Estimates, from a fitted model

For each compound: ML-estimated melting point [K]; ML-estimated modulus of compression [GPa]
BaZrS1.2Se1.8 | 1693 63
ordered GeSe0.5S1.5 | 878 16.4
Rb3DyBr6 (rubidium dysprosium bromide) | 1026 13.0
ScZnCu2 | 1186 104
Zn2AlSbN4 | 1719 158
intermetallic NbTa2 | 3009 193
Ni8W3 | 1760 250
TaI5 | 659 11.2
NiMn3P2 | 1364 123
Br6K3La | 895 14.3
CdGa | 387 55
LaCO3 | 1632 90
Zr6In16Ir7 | 1626 133
SbHgSe3 (P21/c) | 755 26.9
CsGaO2 | 1634 69
TlCo5O8 | 1571 197
Cs3EuCl6 (Fm-3m) | 985 14.6
SbBr5 | 317 7.8
selenium(IV) fluoride | 250 10.8
PrTl9Te6 (praseodymium thallium telluride) | 973 29.8
F12FeLaRb3Si | 956 44.6
In2CuS3I (F-43m) | 1113 39.2
YbI (ytterbium iodide) (Pm-3m) | 1268 26.0
Sr5Li8P6 (strontium lithium phosphide) | 1542 44.0
Na3LaCl6 (sodium lanthanum chloride) | 854 22.4
Ir3Ge4 (iridium germanide) | 1523 174
Li2NbF7 (lithium niobium fluoride) (P21/c) | 707 31.9
Nd2Si3P19 | 1235 52
MoWO4 | 1970 246
HfO3 (hafnium oxide) | 1958 160
BPt2 | 1526 251
RbBrCl4 | 363 9.7